Predictions of a model fitted to DFT for real and hypothetical materials (not simulated directly)

With ML-r²SCAN+rVV10, we obtain for RbCuCl4 (C2/c) a bulk elastic modulus of 14.9 GPa.
With ML-DFT-r2SCAN, we obtain for NaAg2SbSeS3 (Pmn21) a high-frequency dielectric constant ε∞ of 6.19.
With ML-r²SCAN+rVV10, we obtain for the CaTi4C4 (120) surface (I4/m) a surface formation energy of 1.98 J m-2.
With ML-DFT-r2SCAN, we obtain for Sc6Ti21C26 (Fm-3m) a room-temperature resistivity of 21.4 uOhm cm.